Calculated results with some random noise added

[approximate HSE06] α-quartz SiO2, F–vacancy complex (FO–VSi) (remark: F_O–v_Si(-3) may not be converged): E(-2/-3) - E_VBM = 4.75 eV
[approximate HSE06] baddeleyite-type HfO2, Lu–Zr complex (LuHf–ZrHf): pairing energy (positive if bound) for (Lu_Hf–Zr_Hf)′ formed from Lu_Hf′ + Zr_Hf^{×} = 0.26 eV